Learned estimates of DFT results for possibly hypothetical materials (not calculations).

ML-r2SCAN gives GaPd5Ni2 in P-3m1, #164 an interband ε2 (5 eV) of 5.53. ML-r2SCAN+rVV10 gives YLa3S4 in P-3m1, #164 an interband ε2 (5 eV) of 4.31. ML-r2SCAN predicts that HfWAl2 in Pnma, #62 has an interband ε2 (5 eV) of 10.3. ML-r2SCAN gives Mg6FeAl2 in P-62m, #189 an interband ε2 (5 eV) of 1.97. ML-r2SCAN+rVV10 predicts that Ba2Pd4SbBi3 in P-4m2, #115 has an interband ε2 (5 eV) of 7.55. ML-r2SCAN predicts that Ti5VNi24Ge6Rh2 in Pmm2 has an interband ε2 (5 eV) of 7.92. ML-r2SCAN gives V3Mg2S2 in R-3m, #166 an interband ε2 (5 eV) of 7.24. ML-r2SCAN predicts that Ti6Tl2O in I4/mmm, #139 has an interband ε2 (5 eV) of 8.14. ML-r2SCAN gives Na7Li in Fm-3m an interband ε2 (5 eV) of 0.532. ML-r2SCAN gives Sr2Cu4Ga3Sn in P-4m2 an interband ε2 (5 eV) of 6.02. ML-r2SCAN predicts that Sr2W4Ga3Sn in P-4m2, #115 has an interband ε2 (5 eV) of 8.19. ML-r2SCAN gives BaY4Cd11Co10B4P2 in P4/mbm an interband ε2 (5 eV) of 6.75. ML-r2SCAN predicts that ordered Ti2GeAs0.5P0.5 in P-3m1, #164 has an interband ε2 (5 eV) of 10.6. ML-r2SCAN gives Al5Ga20Cu3Au2 in I4/mcm, #140 an interband ε2 (5 eV) of 3.36. ML-r2SCAN gives SrAg4ZnAl2 in P4/mmm, #123 an interband ε2 (5 eV) of 3.57. ML-r2SCAN gives Sr2Y2Mg2AlPt in Fm-3m an interband ε2 (5 eV) of 4.51. ML-r2SCAN gives Y2IrPt3Si4 in P-4m2, #115 an interband ε2 (5 eV) of 8.19. ML-r2SCAN predicts that Al5AgZn4 in P4/mmm has an interband ε2 (5 eV) of 2.01. ML-r2SCAN predicts that Y3RuZn in Fmmm, #69 has an interband ε2 (5 eV) of 6.26. ML-r2SCAN gives YbY2Mg2Zn13Pd4N4 in P3m1, #156 an interband ε2 (5 eV) of 6.43. ML-r2SCAN gives Sc2Ga2Te in R-3m an interband ε2 (5 eV) of 10.2. ML-r2SCAN predicts that WCu2Zn in Fm-3m has an interband ε2 (5 eV) of 9.5. ML-r2SCAN gives La3Cu4Ni2Sb2Pd in P4/nmm an interband ε2 (5 eV) of 7.88. ML-r2SCAN gives Y2Au3Ga4Cr in P-4m2 an interband ε2 (5 eV) of 7.02.